A fitted model's guesses for real and hypothetical materials (not first-principles results)

compound  space group  functional  result
FrCuZrS3  Cmcm, orthorhombic  ML-r2SCAN shifted to the HSE06 gap  absorption coefficient at 589 nm from direct transitions 3 per μm
Hf3V2SnPdRu3  P4/mmm, tetragonal  ML-DFT-r2SCAN  real relative permittivity (n² − k²) at 633 nm 9
K7NiXe3F23  C2/m, monoclinic  ML-DFT-r2SCAN  net magnetic moment μ 0.01 μ_B/atom
Ag2U3V2O15  I4_1/amd, tetragonal  ML-r2SCAN shifted to the HSE06 gap + spin-orbit coupling  real part of the refractive index at 589 nm with the electric field perpendicular to c 2.1